Machine-learning estimates, not calculations

tetragonal ThOS(001) deposited on cubic NaF(100) by ML-r²SCAN+rVV10 => separation work 0.33 J/m²
P63/mmc PdTe(10-10) on Pm-3m RuAl(111) by ML-r²SCAN+rVV10 => separation work 3.04 J/m²
hexagonal Ti2GaC(10-10) deposited on hexagonal Hf2S(0001) by ML-r²SCAN+rVV10 => separation work 2.64 J/m²
hexagonal ScTe(10-10) deposited on tetragonal BPO4(100) by ML-r²SCAN+rVV10 (remark: this method failed a lab check: work of separation) => separation work 0.76 J/m²